Estimates, from a fitted model

# ML-estimated θ_D [kelvin]
MnPbPt, 170
Cu3Gd0.7O6.85Sr2Y0.3, 420
InCu2Ge, 240
Ta0.7Nb2.3Ga, 270
ErMnSb, 240
YbCuSO, 290
Pt0.68Ru0.32, 350
Ni1.3Mn1.7Sn, 320
Cm K3PCO8, 300
NdMn2Ge2, 340
Al2P, 470
NbCo3Al9, 570
Sb12GdIr4, 250
Im-3m Cr0.9Co0.1, 570
lanthanum digermanide, 240
BaYNiO4, 370
CrIr4, 410
Nb2Ga0.7Fe0.3Mn3, 420
C2/m CuSb2S4, 210
DyMoAsO, 300
Pr2Os2O7, 430
YbNbCr2AsPd, 280
CeBe4Si2Rh, 480
SrGa2Rh3, 360
W0.7Mo0.3C, 690
Pd2Ti2Mn2OF2, 330
Sb0.91Mo0.09, 200
V3Bi2, 190
BaCu2SnTe4, 180
MgCu2Mo2, 350
Si0.17Te0.4Pb0.6Se0.83, 140
PrPOs, 270